Note: every value here is a machine-learned estimate of the named method's result; none was calculated or measured. Some random noise has been added.

For an interstitial Nb atom and an interstitial Cr atom on neighbouring sites in silicon, the ML-HSE06 pair binding energy (energy of the isolated neutral defects minus that of the neutral pair) is 1.09 eV.
If ML-HSE06 is used for interstitial F next to Y occupying one Si site in SiGe, ordered as zinc blende (the real alloy is random), the resulting pairing energy (isolated neutral defects minus neutral pair, positive if bound) is 1.3 eV.
The ML-HSE06 result for the neutral-state binding energy of the first-neighbour pair formed by substitutional vanadium on the Si site and Mn on the Si sublattice in SiGe (F-43m) is 1.7 eV.
At the ML-HSE06 level, the binding energy (energy released when two neutral defects form a neutral pair) for a defect pair in silicon with an interstitial W atom next to La substituting for Si is about 2.6 eV.
In the ML-HSE06 description of the nearest-neighbour configuration of interstitial Cu and one Sn atom in place of a host Si atom in SiGe (F-43m), the neutral-pair binding energy is 0.2 eV.
For B at a site normally held by Si next to one Li atom in an interstitial position in SiGe, the neutral complex binding energy at the ML-HSE06 level of theory is 1.7 eV.
The ML-HSE06 functional places the neutral-state binding energy for substitutional F on the Ge site adjacent to interstitial Fe in SiGe, ordered as zinc blende (the real alloy is random) at about 2.21 eV.
Property: neutral complex binding energy; system: Ag substituting for Si next to a single C atom replacing Si in SiGe; ML-HSE06 value: 0.13 eV.
This section concerns Nb at a site normally held by Ge and the Sc-on-Ge substitution side by side in SiGe (F-43m), whose binding energy (energy released when two neutral defects form a neutral pair) in ML-HSE06 is 1.2 eV.
Here the interstitial binding energy (relative to the existing neutral cluster and a distant neutral interstitial, positive if bound) for an interstitial F atom trapped by a vacancy whose nearest neighbours include three S in germanium is given by ML-HSE06 as 2.02 eV.
Next is a vacancy decorated with three Ga and one Te on adjacent substitutional sites in Si (Fd-3m), where ML-HSE06 puts the total complex binding energy (summed formation energies of the neutral constituents minus that of the neutral cluster) at 6.7 eV.
For the binding energy (energy released when two neutral defects form a neutral pair) for the Fe_Si substitutional defect next to Sn at a site normally held by Si in Si (Fd-3m), the ML-HSE06 value is 0.1 eV.
The predicted interstitial trapping energy for silicon containing the Zr_i defect attached to a complex of one vacancy and one Se on adjoining lattice sites (remark: all defects neutral), using ML-HSE06, is 2.98 eV.
